Surrogate-model predictions

Crystal  Theory  Remark  Work of separation [J/m²]
HfW₂(110)/Cd(0001)  estimated r2SCAN+rVV10  -  2.71
Pm-3m TbHg(100) on Pm-3m YbIn(100)  estimated r2SCAN+rVV10  -  2.84
MoB₂(10-14)/TiAl(001)  estimated r2SCAN+rVV10  -  5.53
ScAl₃(100)/orthorhombic CsPbBr₃(010)  estimated r2SCAN+rVV10  this method failed a lab check: work of separation  0.96
TmMg(100)/LaRu₂(110)  estimated r2SCAN+rVV10  -  3.52
TaSi₂(10-10)/trigonal SiO₂(01-11)  estimated r2SCAN+rVV10  this method failed a lab check: work of separation  2.33
Hf₂Ge(211)/Hf₂N₂S(0001)  estimated r2SCAN+rVV10  this method failed a lab check: work of separation  1.94
Ge(110)/InGaO₃(11-20)  estimated r2SCAN+rVV10  -  1.52